Estimated by a model fitted to DFT

compound, system, functional, result
monoclinic ZrO2, Si on O moving with a neighbouring V_O carrying total charge -2, surrogate r2SCAN, diffusion barrier 3.13 eV
"Hf0.5Zr0.5O2 in hafnia's polar orthorhombic form, with Hf and Zr in alternate (001) planes", Be at a site normally held by Zr immediately neighbouring Ti substituting for Hf, estimated HSE06, complex binding energy with E_F at mid-gap 0.31 eV
ferroelectric orthorhombic HfO2, Cd substituting for Hf in the first coordination shell of the Hf interstitial, estimated HSE06, binding energy (attraction positive) for Cd_Hf(-2) + Hf_i(-2) → Cd_Hf–Hf_i(-4) 0.12 eV
4H-SiC, "Cl replacing a Si atom paired with an extra, interstitial Cl atom", ML-HSE06, binding energy (positive if they attract) (Fermi level at the valence band's top) -0.81 eV